Neural-network predictions for possibly hypothetical materials (not calculations).

Formula  Space group  Method  ΔE<sub>f</sub> [eV per atom]
TiMnNbGa  Immm  ML-r2SCAN meta-GGA  -0.2
Ba<sub>3</sub>Co<sub>3</sub>In  R3m, No. 160  ML-r2SCAN meta-GGA  0.1
H<sub>2</sub>O<sub>6</sub>STi  P2<sub>1</sub>, No. 4  ML-r2SCAN meta-GGA  -1.9
Ge<sub>4</sub>S<sub>3</sub>Sr<sub>6</sub>Zn<sub>3</sub>  Cmcm, No. 63  ML-r2SCAN meta-GGA  -1.2